# Machine-learning estimates for materials that may not exist

The (11-1) surface of Lu2S3 (C2/c) (from the bulk band edges) was studied in ML-HSE06, where its ionization energy equals 6.48 eV. Within ML-r2SCAN+rVV10 with HSE06 band edges, the Td-WTe2/monolayer h-BN contact (remark: this method failed a lab check) is found to have an electron barrier of 3.49 eV. Cd3 Sb2 Si2 (Immm) was studied in ML-r2SCAN+rVV10, where its plasma frequency equals 3.68 eV. MgAg on an AlGaAs2(110) substrate was studied in ML-r2SCAN, where its interface energy equals 0.48 J/m². glassy W-Mo (34 at.% Mo, balance W) was studied in ML-r2SCAN (remark: a learned potential made the glass), where its density equals 15.74 g/cm³. the Mn3 Si1 (1 3 0) surface (Cmcm) was studied in ML-r2SCAN, where its work function equals 4.35 eV. Ag2 O3 Si1 (Cmc21) was studied in ML-r2SCAN+rVV10, where its hole mass equals 2.59 m_e. Within ML-r2SCAN, the C1 Rh3 Sc1 (1 1 0) surface (Pm-3m) is found to have a surface energy of 2.17 J/m². amorphous As18Ge28Si14Se19S21 was studied in an ML model of a learned potential, where its density equals 3.66 g/cm³. the Ir1 La3 S8 (0001) surface (P-3m1) was studied in ML-r2SCAN+D4, where its work function equals 6.33 eV. Within ML-r2SCAN, TiOS (P21/m) is found to have an estimated band gap of 0.87 eV. MgLa on a H-terminated diamond(001) substrate was studied in ML-r2SCAN with HSE06 band edges (remark: this method failed a lab check), where its electron barrier equals 4.06 eV. Zn4Fe2B4TeO12 (C2221) was studied in ML-HSE06, where its electronic permittivity equals 3.83. Within ML-r2SCAN+rVV10, glassy Ag-Sb-P (19 at.% Sb and 16 at.% P, balance Ag) (remark: a learned potential made the glass) is found to have a density of 7.97 g/cm³. Within ML-HSE06, the (011) surface of Ba2Bi2RhS7O5 (P1) (from the bulk band edges) is found to have an ionization energy of 5.49 eV. Sr-Si-O glass (cation ratio Sr:Si = 56:44) was studied in ML-r2SCAN (remark: a learned potential made the glass), where its static dielectric constant equals 9.9.